| Compound | Symmetry | System | Functional | Result |
|---|---|---|---|---|
| Ge<sub>2</sub>TeS<sub>2</sub> | Cc | temperature: 300 K | ML-r²SCAN+rVV10 | lattice thermal conductivity without isotope scattering 0.55 W/(m K) |
| MnTeO<sub>3</sub> | Pnma | temperature: 300 K | ML-r²SCAN+U | lattice thermal conductivity without isotope scattering 2.34 W/(m K) |
| ScBiO4 | Pc | at 300 K | ML-r2SCAN | lattice thermal conductivity without isotope scattering 6.9 W/(m K) |
| LiIn5S8 | F-43m | - | ML-r2SCAN | isotope-pure κ<sub>ph</sub> at T = 300 K, averaged over directions (BTE, r2SCAN) 4.0 W/(m K) |